Estimates, from a fitted model

Table. ML-estimated band gap [eV].
InSb2Te4, 0.41
P1.9Pb3S8O0.1, 2.38
Eu2Ga2As2O9, 2.55
Cs2MoI6, 1.03
Na3TlS2, 2.41
Zr1.86Cu0.5Au0.5S4, 1.17
Bi13Se17Br3, 0.71
AgPrSe2, 1.58